Properties predicted by machine learning for real and hypothetical materials:

non-crystalline ZnO-SnO₂-P₂O₅ (molar ratio 52.7:37.4:9.9) | ML-r2SCAN+rVV10 (remark: a learned potential made the glass) | Young's modulus E 96 GPa
Mg₃Nb₄NiO₁₀ in C2/m | ML-r2SCANh | ε_inf 6.34
non-crystalline SiO₂/GeO₂-doped SnO₂ (13 mol% SiO₂ and 10 mol% GeO₂) | ML-r2SCAN+rVV10 (remark: a learned potential made the glass) | gravimetric density 5.79 g/cm3
Mg₃Cu₄Al₂ in C2/m, Cu interstitial migration, path: the easiest | ML-r2SCAN on a learned potential's paths | diffusion energy barrier 0.30 eV
Ru(0001) on IrO2(100) (rutile structure) | ML-r2SCAN+rVV10 (remark: this method failed a lab check) | work of separation 3.44 J/m2
CoNi₆Ga in P4/mmm | ML-r2SCAN | shear modulus 95 GPa
non-crystalline Si₀.₇₂Al₀.₁₃Ti₀.₀₉Zr₀.₀₆O₀.₉₃N₀.₆₇ | ML-r2SCAN+rVV10 (remark: a learned potential made the glass) | formation energy per atom (E_form) -2.18 eV per atom
crystalline ZrRu deposited on a-Al₂O₃, with 4.5 interfacial O atoms per nm² | ML-r2SCAN (remark: a learned potential made the glass; this method failed a lab check) | effective workfunction Φ_eff 3.98 eV
La₂PtSn₆ in P-3m1 | ML-r2SCAN | estimated band-gap energy 0.00 eV
antimony trisulfide (101) (Pnma)/Ba₂ZrS₄(001) (I4/mmm) stack | ML-r2SCAN+rVV10 (remark: this method failed a lab check) | work of separation 0.38 J/m2
ZnHgBi4Te8 in P2/m | ML-r2SCAN | estimated band-gap energy 0.43 eV
Sc₂Sb on zinc sulfide (110) | ML-r2SCAN | interface energy -1.23 J/m2